A fitted model's guesses for known or invented materials (not first-principles results)

With ML-r2SCAN, we obtain for monoclinic lithium strontium aluminum fluoride (LiSrAlF6) (space group P21/c, no. 14) a density-of-states mass md* for holes of 22 mₑ.

With ML-r²SCAN+rVV10 with HSE06 band edges, we obtain for the cubic AuZn (100)/hexagonal scandium oxysulfide (0001) interface (remark: this method failed a lab check) a p-type SBH of 2.3 eV.